{"compound": "Be2GeO4", "space_group": "I-42d, #122", "system": "Be vacancy diffusion, ion charge: 2, path: the easiest", "method": "ML-r2SCAN on a learned potential's paths", "migration energy barrier [eV]": 1.62}